Estimates from a network trained on simulations for real and hypothetical materials:

Ni$_8$ReFeNb (Pm) by ML-r²SCAN -> mean sound speed 3.3 km/s
CaHf4Si5 (Immm) by ML-r²SCAN -> mean sound speed 3.5 km/s
orthorhombic lanthanum gold magnesium telluride (La2AuMgTe5) (Cmc21) by ML-r²SCAN+rVV10 -> mean sound speed 2.0 km/s
SnAgIn (P$\bar{6}$2m) by ML-r²SCAN -> mean sound speed 1.3 km/s
ZnPtCa$_4$ (P4/mmm) by ML-r²SCAN -> mean sound speed 2.3 km/s
Ag$_3$Ba$_3$SbAs$_2$ (P$\bar{6}$2m) by ML-r²SCAN -> mean sound speed 2.2 km/s
Bi$_3$Ba$_9$O$_2$ (C2/m) by ML-r²SCAN+rVV10 -> mean sound speed 1.8 km/s
CrMo$_6$Nb$_2$ (P$\bar{3}$m1) by ML-r²SCAN -> mean sound speed 3.7 km/s